Estimates, from a fitted model

Columns: ML-estimated volume per atom [Å³]; ML-estimated formation enthalpy [eV atom⁻¹]; ML-estimated melting point T_m [K]; ML-estimated bulk modulus B [GPa]; ML-estimated Debye temperature [K]
Sr₄PdO₆ | 14.64, -2.5, 2000, 112, 398
SrMnFeF₇ | 13.49, -3.2, 1100, 59, 351
Eu₀.₉₅In₀.₀₅ | 45.4, -0.14, 1000, 13.7, 123
Ca₅Cu₄ | 26.3, -0.11, 770, 33.7, 234
Li₂Pt₀.₁₂Pd₂.₈₈B | 12.73, -0.44, 1200, 115, 234
Bi₁.₇₃Sb₀.₂₇Se₂O | 23.8, -0.66, 980, 59, 178
GdBe₂Y₅O₁₁ | 13.04, -3.7, 2300, 149, 490
ErVZnAs₂ | 19.02, -0.9, 1700, 84, 279
Mg3As2Pb3SeO14 | 14.17, -1.8, 1200, 66, 322
GaK(WO₄)₂ | 16.49, -2.2, 1300, 37.2, 277
Co₀.₄Rh₀.₆Ge | 14.16, -0.42, 1300, 159, 337
Cs₂CdSnTe₄ | 39.5, -0.77, 990, 14.4, 122
Cs5AlSb4S12 (space group P42/m) | 32.1, -0.9, 840, 16.0, 148
hexagonal CaGaO₇YZn₃ (space group P6₃mc, No. 186) | 12.71, -2.5, 2000, 132, 437
La₃F₈ | 14.24, -4.4, 1600, 98, 342
ZnO4C4Br2N2 (space group P21/m) | 18.42, -0.63, 510, 12.1, 198
C₁₆H₈Br₄Pt₃S₁₂ | 17.16, 0.07, 570, 12.1, 179
CeSiHO₃ | 12.95, -2.8, 1500, 86, 421
LuMn₆SiGe₅ | 14.45, -0.33, 1500, 135, 463
CuSTe | 20.4, -0.15, 820, 64, 241
tetragonal Ca₂FeF₆ (space group P4₂/mnm, No. 136) | 13.56, -3.6, 1400, 78, 440
sodium tetrabromogallate | 32.1, -1.3, 520, 11.8, 135
BO | 11.31, -2.1, 1000, 43.1, 617
MoRu₂ | 14.23, -0.03, 2200, 290, 443
Ca₂TaZnO₆ | 11.91, -3.0, 2100, 155, 448
LaFe2PbO6 | 12.08, -2.1, 1600, 147, 386
BaH₂Sn₂Br₃Li₂ | 23.6, -1.1, 700, 22.1, 171
Rb3Sb5S14 | 27.4, -0.52, 740, 18.5, 185
CuP | 15.09, -0.13, 980, 99, 346
VTeClO₆ | 15.75, -1.4, 750, 34.1, 293
Ag₀.₀₄Na₁.₉₆SrGeS₄ | 23.0, -1.4, 1300, 35.0, 279
EuNa₂ClO₂ | 16.94, -2.6, 1400, 52, 315